{"compound": "cesium hexafluoroarsenate (CsAsF₆)", "space_group": "R3̄m", "system": "vacancy-mediated fluorine self-diffusion, ion charge: -1, path: the easiest", "method": "ML-r2SCAN on a learned potential's paths", "migration barrier [eV]": 0.22}
{"compound": "Cs₃SiSe₃", "space_group": "C2/m", "system": "vacancy-mediated selenium self-diffusion, ion charge: 1, path: the easiest", "method": "ML-r2SCAN on a learned potential's paths", "migration barrier [eV]": 0.75}
{"compound": "Sr₃SiO", "space_group": "Pm3̄m", "system": "oxygen diffusing interstitially, ion charge: -2, path: the easiest", "method": "ML-r2SCAN on a learned potential's paths", "migration barrier [eV]": 0.53}
{"compound": "SrGeOTe₂", "space_group": "P2₁2₁2₁", "system": "vacancy-mediated strontium self-diffusion, ion charge: 2, path: the easiest", "method": "ML-HSE06 on a learned potential's paths", "migration barrier [eV]": 0.87}